ML-r2SCAN with HSE06 band edges predicts that Bi on Ge's site in Ge5Si11 [Cm] (remark: further charges may be stable) has a (+1/0) level relative to the valence band maximum of 0.80 eV. ML-r2SCAN with HSE06 band edges predicts that W on Mg's site in MgWO4 [C2/m] (remark: further charges may be stable) has a (+1/0) level relative to the valence band maximum of 4.50 eV. ML-r2SCAN+rVV10 with HSE06 band edges gives a vacant Rb site in DyO₂Rb [R-3m] (remark: further charges may be stable; 4f levels left out) a (+1/0) level relative to the valence band maximum of 0.54 eV. ML-r2SCAN with HSE06 band edges predicts that Dy incorporated on the Y sublattice in AgF₆MgY [P4₂nm] (remark: further charges may be stable; 4f levels left out) has a (+1/0) level relative to the valence band maximum of 0.98 eV.